Estimates for ideal, clean interfaces

1. LaOS(110)/Pr2O2Se(0001) interface: surrogate r2SCAN+rVV10 W_sep 0.86 J/m2
2. AlB2-type YSi2(10-10)/PdTe(10-10) interface: surrogate r2SCAN+rVV10 W_sep 1.33 J/m2
3. ZrB2(0001)/BeS(110) interface: surrogate r2SCAN+rVV10 (remark: this method failed a lab check: work of separation) W_sep 2.18 J/m2
4. AlInAs2(100) [zincblende (110)]/OsSi(110) interface: surrogate r2SCAN+rVV10 W_sep 2.21 J/m2
5. Pt(110)/Ir2Si(001) interface: surrogate r2SCAN+rVV10 W_sep 3.84 J/m2
6. ZrGe2(010)/CuS2(110) interface: surrogate r2SCAN+rVV10 W_sep 2.64 J/m2
7. P4132 Ta3Al2C(110) on Fd-3m Bi2Ir2O7(110): surrogate r2SCAN+rVV10 W_sep 4 J/m2
8. P-31c Ti6O(10-10) on P212121 BeO2H2(011): surrogate r2SCAN+rVV10 (remark: this method failed a lab check: work of separation) W_sep 1.05 J/m2
9. CuAu(110)/TaON(11-1) interface: surrogate r2SCAN+rVV10 (remark: this method failed a lab check: work of separation) W_sep 1.24 J/m2
10. Fm-3m Ni(111) on Fm-3m Pt(100): surrogate r2SCAN+rVV10 W_sep 4.42 J/m2
11. Nb3Te(110)/Ti2AlC(0001) interface: surrogate r2SCAN+rVV10 W_sep 3.91 J/m2
12. 1T'-MoTe2(001)/BaAg5(10-10) interface: surrogate r2SCAN+rVV10 W_sep 1.11 J/m2
13. P4/mbm V3B2(201) on Fm-3m ZrN(100): surrogate r2SCAN+rVV10 W_sep 2.99 J/m2
14. Mg3Sb2(01-11)/Y2SiO5(11-1) interface: surrogate r2SCAN+rVV10 W_sep 0.8 J/m2
15. AlP(100)/ZnGa2Se4(100) interface: surrogate r2SCAN+rVV10 W_sep 1.04 J/m2
16. CoPt(101)/Pd3P2S8(0001) interface: surrogate r2SCAN+rVV10 (remark: this method failed a lab check: work of separation) W_sep 1.15 J/m2
17. V3B4(001)/FeAl3Si2(001) interface: surrogate r2SCAN+rVV10 W_sep 4.55 J/m2
18. Rh(111)/PaIr3(100) interface: surrogate r2SCAN+rVV10 W_sep 4.89 J/m2
19. P63/mmc ScTe(10-10) on P-3m1 CaZn2P2(0001): surrogate r2SCAN+rVV10 (remark: this method failed a lab check: work of separation) W_sep 0.29 J/m2
20. Ta2N(10-10)/tetragonal HfO2(100) interface: surrogate r2SCAN+rVV10 (remark: this method failed a lab check: work of separation) W_sep 2.37 J/m2
21. SrSn(010)/Ag(100) interface: surrogate r2SCAN+rVV10 W_sep 1.16 J/m2
22. Pnma SrSnO3(001) on Fm-3m Rb2Se(110): surrogate r2SCAN+rVV10 W_sep 0.87 J/m2
23. LaMg2(111)/ZrB12(111) interface: surrogate r2SCAN+rVV10 W_sep 4.58 J/m2
24. AlB2(10-12)/NiSi(111) interface: surrogate r2SCAN+rVV10 W_sep 3.22 J/m2